# Properties predicted by machine learning (not simulated directly)

ML-r2SCAN+rVV10 predicts that amorphous Zr53Ti34Si13 oxide (remark: a learned potential made the glass) has a formation energy of -3.44 eV/atom.
ML-r2SCAN+rVV10 predicts that In$_{0.46}$Sn$_{0.27}$Zn$_{0.22}$Hf$_{0.05}$O$_{1.55}$ glass (remark: a learned potential made the glass) has a formation energy of -1.85 eV/atom.
ML-r2SCAN+rVV10 gives Ga$_{0.57}$Zn$_{0.43}$O$_{1.28}$ glass (remark: a learned potential made the glass) a formation energy of -1.83 eV/atom.
ML-r2SCAN+rVV10 predicts that carbon-hydrogen glass (96 at.% C and 4 at.% H, 3.152 g/cc) (remark: a learned potential made the glass) has a formation energy of 0.57 eV/atom.
ML-r2SCAN+rVV10 gives W$_{0.39}$P$_{0.32}$Ga$_{0.29}$O$_{2.4}$ glass (remark: a learned potential made the glass) a formation energy of -2.23 eV/atom.
ML-r2SCAN+rVV10 gives Hf$_{0.65}$Zr$_{0.3}$Al$_{0.05}$O$_{1.98}$ glass (remark: a learned potential made the glass) a formation energy of -3.69 eV/atom.
ML-r2SCAN+rVV10 gives amorphous Al67Si19Mg14 oxide (remark: a learned potential made the glass) a formation energy of -3.14 eV/atom.
ML-r2SCAN+rVV10 predicts that hafnium magnesium oxynitride glass (Mg/(Hf+Mg) = 0.34, N/(N+O) = 0.16) (remark: a learned potential made the glass) has a formation energy of -3.17 eV/atom.